All results below come from a machine-learned surrogate that estimates what the named method would give; none is a calculation or measurement. Some random noise has been added.

Note that the estimated r2SCAN relaxed work of separation (impurity left on the energetically preferred surface) for the Cu(001)/rock salt-type NbC(110) junction incorporating 12.4 atoms/nm² of F (remark: not checked against measurements) is about 0.8 J/m2.
Q: What is the estimated r2SCAN interface segregation energy (referenced to the dopant inside the semiconductor, negative if the best interface site attracts it) for a single P atom replacing Si in the interfacial region of La (fcc)/Si(001) (remark: an idealized interface)? A: -1.6 eV.
As for the V(110)-on-Mn5Si3-type Ti5Si3(10-10) interface carrying 7.9 atoms of H per square nanometre (remark: this method has passed no lab check, and failed one on pairs that react), the impurity-modified work of separation with estimated r2SCAN+rVV10 comes out at 4.37 J/m2.
The segregation energy obtained with estimated r2SCAN for one Hf atom in an interstitial position in the interfacial region of HfGe (FeB type)/Si(110) (remark: an idealized interface) is -3.1 eV.
We consider an interstitial Zr atom adjacent to an extra N atom between lattice sites in SiGe, for which the estimated HSE06 binding energy (energy released when two neutral defects form a neutral pair) is 2.3 eV.
Note on the vacancy-dopant cluster SnSb2V in Si: total association energy (energy released when the vacancy and all dopants come together, all species neutral) with estimated HSE06 is 4.1 eV.
The table lists the estimated HSE06 association energy (energy released on pairing, with all species neutral) for the Mn interstitial immediately neighbouring the Co_i defect in Ge as 1.49 eV.
Next is one W atom in an interstitial position paired with the Sc_i defect at nearest-neighbour distance in SiGe, ordered as zinc blende (the real alloy is random), where estimated HSE06 puts the pair binding strength (energy by which the neutral pair lies below its separate neutral constituents) at 1.1 eV.
With the estimated HSE06 functional, the neutral-state binding energy for the Pd-on-Si substitution and the Zr_Si substitutional defect side by side in SiGe (F-43m) works out to about 0.7 eV.
Our estimated HSE06 estimate of the defect binding energy (pair and separate parts all uncharged, positive means bound) for a single S vacancy in monolayer WS2 after capturing the Cr adatom is 2.85 eV.
With exchange and correlation described by estimated r2SCAN, the dopant segregation energy (best interface site relative to the semiconductor interior, negative if the interface is preferred) for Bi substituting for Si in the interfacial region of Al/Si(111) (remark: an idealized interface) is -0.8 eV.
